These calculated values have been blurred a little, so none is exact

A nearest-neighbor Si_{Hf}–Y_{Hf} pair in monoclinic HfO2 [P21/c] was studied in approximate HSE06 (remark: the host may rearrange around Si_Hf–Y_Hf(+1)), where its transition level above valence band (+1/0) equals 0.5 eV.